At the ML-r²SCAN level, a neutral missing O atom (v_O) in AgBe35O36 (Cm) (O-rich) shows a formation enthalpy of 3.38 eV.
At the ML-r²SCAN level, a neutral missing S atom (v_S) in PbHfS3 (Pnma) (S-rich) shows a formation enthalpy of 2.87 eV.
According to ML-r2SCAN+rVV10, a neutral missing Se atom (v_Se) in HfSe2 (hafnium diselenide) (P-3m1) (Se-rich) has a formation enthalpy of 3.85 eV.
At the ML-r²SCAN level, a neutral missing Ag atom (v_Ag) in AgBSe2 (I-42d) (Ag-rich) shows a formation enthalpy of 0.22 eV.
At the ML-r²SCAN level, a neutral missing Ge atom (v_Ge) in Ti3Cu4Ge2 (P-62m) (Ge-rich) shows a formation enthalpy of 2.98 eV.
At the ML-r²SCAN level, a neutral missing O atom (v_O) in Sr2SiO4 (strontium orthosilicate) (Pna2_1) (O-rich) shows a formation enthalpy of 6.07 eV.
According to ML-r2SCAN+rVV10, a neutral missing Br atom (v_Br) in CuHg2BrSe4 (I-4) (Br-rich) has a formation enthalpy of 1.51 eV.
At the ML-r2SCAN+rVV10 level, a neutral missing Zn atom (v_Zn) in ZnH(SeH) (P2_1) (Zn-rich) shows a formation enthalpy of 1.63 eV.
At the ML-r²SCAN level, a neutral B vacancy in Pt2B (I4/mcm) (B-rich) shows a formation enthalpy of 0.13 eV.
According to ML-r²SCAN, a neutral missing Ge atom (v_Ge) in RhGaGe (P2_1/m) (Ge-rich) has a formation enthalpy of 0.89 eV.
At the ML-r2SCAN+U level, a neutral missing Cr atom (v_Cr) in Ca2Cr3O8 (P-1) (Cr-rich) shows a formation enthalpy of 7.19 eV.
At the ML-r²SCAN level, a neutral missing Si atom (v_Si) in LaGaSi (P6_3/mmc) (Si-rich) shows a formation enthalpy of 1.27 eV.
According to ML-r2SCAN+rVV10, a neutral Ag vacancy in Ag3InTe4 (P-4m2) (Ag-rich) has a formation enthalpy of 0.67 eV.
According to ML-PBEsol, a neutral Co vacancy in Cr4Co3Ag2Ir15 (I-42m) (Co-rich) has a formation enthalpy of 1.84 eV.
According to ML-r2SCAN+rVV10, a neutral missing Ag atom (v_Ag) in InAgCd2Se4 (Pmn2_1) (Ag-rich) has a formation enthalpy of 1.03 eV.
At the ML-r²SCAN level, a neutral Ga vacancy in Sc3Ga5O12 (Ia-3d) (Ga-rich) shows a formation enthalpy of 8.25 eV.
At the ML-r²SCAN level, a neutral missing Sb atom (v_Sb) in SbSi2 (I4/mmm) (Sb-rich) shows a formation enthalpy of 1.85 eV.
According to ML-r²SCAN, a neutral missing Ir atom (v_Ir) in Sr2Ir (Pnma) (Ir-rich) has a formation enthalpy of 0.35 eV.
At the ML-r²SCAN level, a neutral missing Ti atom (v_Ti) in Ti2AlN (P6_3/mmc) (Ti-rich) shows a formation enthalpy of 3.70 eV.
At the ML-r²SCAN level, a neutral Cs vacancy in Ag2Cs4S3 (C2/m) (Cs-rich) shows a formation enthalpy of 2.59 eV.
According to ML-r²SCAN, a neutral missing Si atom (v_Si) in Cu2ZnSiS4 (copper zinc silicon sulfide) (I-42m) (Si-rich) has a formation enthalpy of 4.45 eV.
At the ML-r2SCAN+rVV10 level, a neutral S vacancy in KNd2CuS4 (Cmcm) (S-rich) shows a formation enthalpy of 4.08 eV.
According to ML-r²SCAN, a neutral Au vacancy in YAu2Ge2 (I4/mmm) (Au-rich) has a formation enthalpy of 0.16 eV.
According to ML-r²SCAN, a neutral P vacancy in Mg3Ga3P5 (P-1) (P-rich) has a formation enthalpy of 2.59 eV.
According to ML-r²SCAN, a neutral missing Ni atom (v_Ni) in Mg4NiRh3 (Im-3m) (Ni-rich) has a formation enthalpy of 0.69 eV.
According to ML-r2SCAN+rVV10, a neutral missing La atom (v_La) in LaIn3Te6 (P4/ncc) (La-rich) has a formation enthalpy of 6.73 eV.
According to ML-r2SCAN+rVV10, a neutral missing S atom (Va_S) in C2H5KN3O4VS (P-1) (S-rich) has a formation enthalpy of 0.95 eV.
According to ML-r²SCAN, a neutral missing O atom (v_O) in Y6WO12 (R-3) (O-rich) has a formation enthalpy of 6.15 eV.
According to ML-r²SCAN, a neutral Pb vacancy in Y5Hf2Mg4Ag7Pb12 (P-3) (Pb-rich) has a formation enthalpy of 1.06 eV.
At the ML-r²SCAN level, a neutral missing Na atom (v_Na) in Na7Bi2B7TeS16 (P-1) (Na-rich) shows a formation enthalpy of 3.23 eV.
According to ML-HSE06, a neutral O vacancy in Cd2Sb2O7 (P3121) (O-rich) has a formation enthalpy of 3.08 eV.
At the ML-r2SCAN+U level, a neutral missing vanadium atom (Va_V) in V2As2O7 (I4_1md) (V-rich) shows a formation enthalpy of 5.17 eV.